Compound	Space group	Theory	Estimated bandgap energy [eV]
Ba3Ag2Se4	C2/m	ML-HSE	2.12